At the ML-hybrid DFT (HSE06) level, KCeF5 [Immm] shows an electronic dielectric constant of 2.12. At the ML-r²SCAN+U+rVV10 and HSE06 level, monoclinic MgBeSe2 [Cm] shows an electronic dielectric constant of 4.89.